Rough figures, taken from calculations and perturbed at random

Within approximate HSE06, Zn on Al's site next to Zn on Al's site in corundum (Al2O3) is found to have a neutral-state association energy of 0.2 eV.